Formula  Space group  Theory  Result
Ti2Ge2O7  C2/m  ML-r²SCAN, quasi-harmonic to first order  mean linear thermal expansion at 300 K by r2SCAN 4 10⁻⁶/K
Ba2MnFe3Ir2O12  P-3m1  ML-r²SCAN, quasi-harmonic to first order  mean linear thermal expansion at 300 K by r2SCAN 8 10⁻⁶/K
TiNbB2  I41/amd  ML-r²SCAN, quasi-harmonic to first order  mean linear thermal expansion at 300 K by r2SCAN 5 10⁻⁶/K
Ni₂GaAl₂  P3m1  ML-r²SCAN, quasi-harmonic to first order  mean linear thermal expansion at 300 K by r2SCAN 11 10⁻⁶/K
GeAs₂ (germanium diarsenide)  Pa-3  ML-r²SCAN+rVV10, quasi-harmonic to first order  mean linear thermal expansion at 300 K by r2SCAN 12 10⁻⁶/K
Nb₃Te₄  P6₃/m  ML-r2SCAN meta-GGA  mean linear thermal expansion at 300 K 10 ppm/K
Rb₂Ba₃Mo₃Re₂O₂₀  I4₁/a  ML-r²SCAN, quasi-harmonic to first order  mean linear thermal expansion at 300 K by r2SCAN 17 10⁻⁶/K
HfScN  Pmmn  ML-r²SCAN, quasi-harmonic to first order  mean linear thermal expansion at 300 K by r2SCAN 7 10⁻⁶/K
Zn₅Cu₂  R-3m  ML-r²SCAN, quasi-harmonic to first order  mean linear thermal expansion at 300 K by r2SCAN 21 10⁻⁶/K
MnNi4  I4/m  ML-r²SCAN, quasi-harmonic to first order  mean linear thermal expansion at 300 K by r2SCAN 12 10⁻⁶/K
Hf₃InB₅  P-6m2  ML-r2SCAN meta-GGA  mean linear thermal expansion at 300 K 7 ppm/K
Ti6Sn3P2W  P-31m  ML-r2SCAN meta-GGA  mean linear thermal expansion at 300 K 10 ppm/K
Ca₄Ge₄O₁₁  P1  ML-r2SCAN meta-GGA  mean linear thermal expansion at 300 K 10 ppm/K
VCoGa  P3m1  ML-r²SCAN, quasi-harmonic to first order  mean linear thermal expansion at 300 K by r2SCAN 11 10⁻⁶/K
CaFe₂SiC  Cmcm  ML-r²SCAN, quasi-harmonic to first order  mean linear thermal expansion at 300 K by r2SCAN 9 10⁻⁶/K
BaNb₄O₆  P4/mmm  ML-r2SCAN meta-GGA  mean linear thermal expansion at 300 K 7 ppm/K
Li₄Zn₂SiGeTe₈  I-4  ML-r²SCAN+rVV10, quasi-harmonic to first order  mean linear thermal expansion at 300 K by r2SCAN 11 10⁻⁶/K
GdMn₁₄V₃Fe  P-4m2  ML-r²SCAN, quasi-harmonic to first order  mean linear thermal expansion at 300 K by r2SCAN 14 10⁻⁶/K
ScCo4Zn8  I4/mmm  ML-r²SCAN, quasi-harmonic to first order  mean linear thermal expansion at 300 K by r2SCAN 15 10⁻⁶/K
Pu3Bi2Se  Immm  ML-r²SCAN, quasi-harmonic to first order  mean linear thermal expansion at 300 K by r2SCAN 13 10⁻⁶/K
CaMg₇In₂S₁₁  F-43m  ML-r²SCAN, quasi-harmonic to first order  mean linear thermal expansion at 300 K by r2SCAN 9 10⁻⁶/K
Be₆Ge₂SiO₁₂  P-1  ML-r²SCAN, quasi-harmonic to first order  mean linear thermal expansion at 300 K by r2SCAN 3 10⁻⁶/K
Zn5Au5N6  P-3m1  ML-r²SCAN, quasi-harmonic to first order  mean linear thermal expansion at 300 K by r2SCAN 11 10⁻⁶/K
RhH₃  Immm  ML-r²SCAN, quasi-harmonic to first order  mean linear thermal expansion at 300 K by r2SCAN 13 10⁻⁶/K